Estimated by a model fitted to DFT

estimated HSE06 gives the Fe-Cu pair (Fe_Ga–Cu_Ga) in ZB GaAs a binding energy Eb for Cu_Ga (q = -2) + Fe_Ga (q = 0) ⇌ (Cu_Ga–Fe_Ga) (q = -2) (energy released on pairing) of 0 eV. surrogate HSE06 predicts that Moᵢ migration in TiO₂ (No. 136) (rutile, +3 charge state) has a migration barrier of 1.88 eV. ML-estimated HSE06 predicts that the Cu-vacancy pair (Cuᵢ–Va_Si) in Si-I has a binding energy Eb for Va_Si (q = -2) + Cuᵢ (q = +1) ⇌ (Va_Si–Cuᵢ) (q = -1) (energy released on pairing) of 2.03 eV. ML-HSE06 predicts that the P-Ba pair (P_Hf–Ba_Hf) in monoclinic HfO₂ has a binding energy Eb for Ba_Hf (q = 0) + P_Hf (q = +1) ⇌ (Ba_Hf–P_Hf) (q = +1) (energy released on pairing) of 1.6 eV.